Calculated results with some random noise added

Crystal & Case & Theory & Remark & Result \\
\hline
GaP & pair made of H at an interstitial site and Te replacing P & approximate DFT-HSE06 & Te_P–H_i(+2) is lower with its parts further apart & transition level above valence band (+2/0) 0.27 eV \\
AlN & pair made of Si replacing Al and B replacing Al & approximate DFT-HSE06 & - & binding energy (positive if they attract) (B_Al(0) + Si_Al(+1) + e⁻ → B_Al–Si_Al(0)) 0.47 eV \\